Surrogate-model predictions

compound  symmetry  system  functional  remark  result
alpha-quartz GeO2  P3121  Mo on Ge's site next to Na on Ge's site  ML-predicted HSE  shallow levels aren't counted  (2-/3-) CTL below the CBM 0.61 eV
HfO2  Pca21  W on Hf's site next to interstitial H  ML-predicted HSE  -  association energy (neutral pair from neutral constituents, positive = bound) 1.81 eV
α-quartz SiO2  P3221  Ba on Si's site next to Ga on Si's site  surrogate HSE  -  association energy (p-type limit, EF = Ev, positive = bound) 1.33 eV
θ-Al2O3  C2/m  In on Al's site next to interstitial Li  surrogate HSE  -  association energy (In_Al⁰ + Li_i⁺ → (In_Al-Li_i)⁺, positive = bound) 0.06 eV
Si  Fd-3m  Mn migration by the vacancy mechanism, diamond-cubic, on Si's site, paired with a vacancy of Si, charge +2  ML-predicted r²SCAN  -  migration barrier 1.61 eV
4H-carborundum  -  B_Si–Bi_C pair  surrogate HSE  -  association energy (p-type limit, EF = Ev, positive = bound) 2.42 eV
gallium mononitride (GaN)  -  B_Ga–Te_N pair  estimated HSE  -  association energy (EF = Ev + Eg/2, positive = bound) 1.21 eV
β-gallium sesquioxide  -  Cl_O–N_i pair  ML-estimated HSE  -  association energy (n-type limit, EF = Ec, positive = bound) 0.6 eV
bixbyite diindium trioxide  Ia-3  interstitial N (N_i) diffusion, -1 charge state  ML-estimated r²SCAN  -  migration barrier 1.82 eV
aluminium nitride (AlN)  -  Fe_Al–La_Al pair  surrogate HSE  shallow levels aren't counted  (2+/+) CTL above the VBM 0.06 eV
diamond-cubic carbon  Fd-3m  interstitial Cl (Cl_i) diffusion, neutral  ML-predicted HSE  -  migration barrier 1.89 eV